# Properties predicted by machine learning (not simulated directly)

[ML-r2SCAN] 57.8Ta2O5·25.7La2O3·16.5SiO2 glass (remark: a learned potential made the glass): static dielectric constant = 18.2
[ML-r2SCAN] Ga21Ge18Te12Se49 glass (remark: a learned potential made the glass): static dielectric constant = 13.8
[ML-r2SCAN] Mo38Bi15Si23H24 glass (mass density 2.309 g cm⁻³) (remark: a learned potential made the glass): static dielectric constant = 18.0
[ML-r2SCAN] amorphous La62Ni27Ta11 oxide (remark: a learned potential made the glass): static dielectric constant = 23.2
[ML-r2SCAN] amorphous Ti56Hf16Si14Sr14 oxide (remark: a learned potential made the glass): static dielectric constant = 18.7
[ML-r2SCAN] 76Nb2O5·24La2O3 glass (remark: a learned potential made the glass): static dielectric constant = 23.0
[ML-r2SCAN] Ge18As22P13Se47 glass (remark: a learned potential made the glass): static dielectric constant = 11.3
[ML-r2SCAN] Si0.6Mg0.21B0.11Y0.08O1.275N0.28 glass (remark: a learned potential made the glass): static dielectric constant = 7.03
[ML-r2SCAN] amorphous Sn56Ga27Si17 oxide (remark: a learned potential made the glass): static dielectric constant = 11.9
[ML-r2SCAN] a-HfLuON (30.1 at.% Hf, 5.3 at.% Lu, 57.5 at.% O and 7.1 at.% N) (remark: a learned potential made the glass): static dielectric constant = 19.9
[ML-r2SCAN] amorphous Hf81In19 oxide (remark: a learned potential made the glass): static dielectric constant = 18.6
[ML-r2SCAN] Ta0.68Ge0.25Al0.07O1.105N0.8 glass (remark: a learned potential made the glass): static dielectric constant = 19.1
[ML-r2SCAN] 57.3SnO2·17Ga2O3·25.7TiO2 glass (remark: a learned potential made the glass): static dielectric constant = 15.4
[ML-r2SCAN] amorphous Zn54Ti46 oxide (remark: a learned potential made the glass): static dielectric constant = 21.7
[ML-r2SCAN] 21.4La2O3·36.5ZrO2·37.7HfO2·4.4Nb2O5 glass (remark: a learned potential made the glass): static dielectric constant = 22.9
[ML-r2SCAN] 53.3HfO2·15.2Ta2O5·25.5ZrO2·6.1La2O3 glass (remark: a learned potential made the glass): static dielectric constant = 20.7
[ML-r2SCAN] 38.5In2O3·46.2MgO·15.4Ga2O3 glass (remark: a learned potential made the glass): static dielectric constant = 13.6
[ML-r2SCAN] 49ZnO·34GeO2·17HfO2 glass (remark: a learned potential made the glass): static dielectric constant = 12.5
[ML-r2SCAN] 89In2O3·11P2O5 glass (remark: a learned potential made the glass): static dielectric constant = 15.1
[ML-r2SCAN] amorphous Al57Y32La11 oxide (remark: a learned potential made the glass): static dielectric constant = 13.7
[ML-r2SCAN] 65.9TiO2·25.9GeO2·8.1La2O3 glass (remark: a learned potential made the glass): static dielectric constant = 21.1
[ML-r2SCAN] Ga26Ge47Se27 glass (remark: a learned potential made the glass): static dielectric constant = 18.0
[ML-r2SCAN] Ga30Ba21Te49 glass (remark: a learned potential made the glass): static dielectric constant = 17.4
[ML-r2SCAN] 43.2ZnO·27.4ZrO2·24.2SnO2·5.3In2O3 glass (remark: a learned potential made the glass): static dielectric constant = 17.0